Estimates for ideal, clean interfaces

- YCu$_{5}$(0001) deposited on hexagonal CdSe(0001)A: ML-estimated r²SCAN+rVV10 (remark: this method failed a lab check: work of separation) W$_{sep}$ 1.59 J m⁻²
- CuS$_{2}$(110) deposited on cubic GeTe(110): ML-estimated r²SCAN+rVV10 (remark: this method failed a lab check: work of separation) W$_{sep}$ 0.85 J m⁻²
- SbI$_{3}$(01$\bar{1}$2) deposited on Ag$_{2}$BaSnS$_{4}$(100): ML-estimated r²SCAN+rVV10 W$_{sep}$ 0.53 J m⁻²
- Cmcm CaSO4(001) on Immm Rb2PtS2(011): ML-estimated r²SCAN+rVV10 W$_{sep}$ 0.37 J m⁻²
- Pd(111) deposited on YCuS$_{2}$(100): ML-estimated r²SCAN+rVV10 (remark: this method failed a lab check: work of separation) W$_{sep}$ 1.9 J m⁻²
- TiAlN$_{2}$(110) [rock salt (100)] deposited on ZrTe$_{3}$(001): ML-estimated r²SCAN+rVV10 W$_{sep}$ 1.12 J m⁻²
- V$_{3}$Ge(110) deposited on Li$_{3}$Sb(100): ML-estimated r²SCAN+rVV10 (remark: this method failed a lab check: work of separation) W$_{sep}$ 2.08 J m⁻²
- KNO$_{3}$(11$\bar{2}$0) deposited on SrMg$_{2}$Bi$_{2}$(0001): ML-estimated r²SCAN+rVV10 W$_{sep}$ 0.52 J m⁻²
- Ni$_{3}$Sn$_{4}$(100) deposited on Pb$_{3}$O$_{4}$(110): ML-estimated r²SCAN+rVV10 (remark: this method failed a lab check: work of separation) W$_{sep}$ 1.33 J m⁻²
- P6/mmm HfB2(10-11) on Pnma Ru2Si(010): ML-estimated r²SCAN+rVV10 W$_{sep}$ 4.37 J m⁻²
- Pm-3m TmMg(100) on I41/a SrWO4(001): ML-estimated r²SCAN+rVV10 (remark: this method failed a lab check: work of separation) W$_{sep}$ 2.32 J m⁻²
- Ni(100) deposited on ZrRh$_{3}$(100): ML-estimated r²SCAN+rVV10 W$_{sep}$ 4.47 J m⁻²
- TiSi$_{2}$(010) (Fddd) deposited on Y$_{2}$MoO$_{6}$(110): ML-estimated r²SCAN+rVV10 (remark: this method failed a lab check: work of separation) W$_{sep}$ 1.08 J m⁻²
- Hf(0001) deposited on PaIr$_{3}$(111): ML-estimated r²SCAN+rVV10 W$_{sep}$ 4.9 J m⁻²
- Pt(100) deposited on Sb$_{2}$S$_{3}$(101): ML-estimated r²SCAN+rVV10 (remark: this method failed a lab check: work of separation) W$_{sep}$ 1.87 J m⁻²
- Ca(111) on LiF(110) (rock salt structure): ML-estimated r²SCAN+rVV10 (remark: this method failed a lab check: a work of adhesion's change between two substrates) W$_{sep}$ 0.59 J m⁻²
- Pd$_{3}$Sn(100) deposited on Ga(111): ML-estimated r²SCAN+rVV10 W$_{sep}$ 3.58 J m⁻²
- R-3m PtTe(0001) on P-6m2 WN(0001): ML-estimated r²SCAN+rVV10 W$_{sep}$ 2.27 J m⁻²
- Pd(100) deposited on PrOBr(001): ML-estimated r²SCAN+rVV10 (remark: this method failed a lab check: work of separation) W$_{sep}$ 0.71 J m⁻²
- LuIr$_{2}$(100) deposited on Sr$_{2}$Nb$_{5}$O$_{9}$(001): ML-estimated r²SCAN+rVV10 W$_{sep}$ 2.11 J m⁻²
- ZrIr$_{3}$(100) deposited on WB(112): ML-estimated r²SCAN+rVV10 W$_{sep}$ 5.23 J m⁻²
- Fm-3m K2PdCl6(111) on P63mc CdBr2(0001): ML-estimated r²SCAN+rVV10 W$_{sep}$ 0.2 J m⁻²
- VB$_{2}$(10$\bar{1}$2) deposited on Sc$_{2}$C(0001): ML-estimated r²SCAN+rVV10 W$_{sep}$ 3.49 J m⁻²
- PdCu$_{3}$(100) deposited on ScSi(001): ML-estimated r²SCAN+rVV10 W$_{sep}$ 3.11 J m⁻²
- SrMg(111) deposited on Nb$_{5}$Ge$_{3}$(101): ML-estimated r²SCAN+rVV10 W$_{sep}$ 2.29 J m⁻²
- PdCoO$_{2}$(0001) deposited on KTbS$_{2}$(0001): ML-estimated r²SCAN+rVV10 (remark: this method failed a lab check: work of separation) W$_{sep}$ 0.9 J m⁻²
- Pnnm NiSb2(101) on I4/mmm Ba4As2O(110): ML-estimated r²SCAN+rVV10 (remark: this method failed a lab check: work of separation) W$_{sep}$ 0.74 J m⁻²
- PaIr$_{3}$(100) deposited on In(101): ML-estimated r²SCAN+rVV10 W$_{sep}$ 3.59 J m⁻²
- I41/amd HfSiO4(100) on Pnma SrCO3(001): ML-estimated r²SCAN+rVV10 W$_{sep}$ 0.56 J m⁻²
- Im-3m Fe(111) on P63/mmc Ti(0001): ML-estimated r²SCAN+rVV10 W$_{sep}$ 5.25 J m⁻²
- AgI(110) deposited on NbFeSb(110): ML-estimated r²SCAN+rVV10 W$_{sep}$ 1.17 J m⁻²
- P-3m1 CaI2(0001) on P42/mnm FeGa3(111): ML-estimated r²SCAN+rVV10 W$_{sep}$ 0.29 J m⁻²